Surrogate-model predictions

According to ML-estimated r2SCAN+rVV10, a Co2Al9(011)/Mo2GaC(0001) junction has a work of separation of 4.31 J/m².